Thanks — so LiS<sub>2</sub> has an ML-estimated elastic stiffness c_11 of 58 GPa, right?

Thanks — so Au<sub>3</sub>Bi has an ML-estimated elastic stiffness c_11 of 140 GPa, right?

Thanks — so Ni<sub>2</sub>MnGa<sub>0.97</sub>Sb<sub>0.03</sub> has an ML-estimated elastic stiffness c_11 of 160 GPa, right?